a-Sc₀.₈Hf₀.₂O₀.₉₇N₀.₄₂ on top of 4H-SiC by ML-r²SCAN with hybrid band edges (remark: a learned potential made the glass; this method failed a lab check) => electron barrier 0.1 eV
Fr₃Sn₂PbF₉ (space group P2₁), T = 300 K by ML-r2SCAN => isotopically pure lattice thermal conductivity 0.4 W/(m K)
cubic BaTe(100) deposited on orthorhombic FeSe₂(010) by ML-r²SCAN+rVV10 with HSE06 band edges => valence offset (film less substrate) -0.2 eV
fcc aluminium, dilute solid solution of manganese by ML-r2SCAN => heat of solution from its element -0.6 eV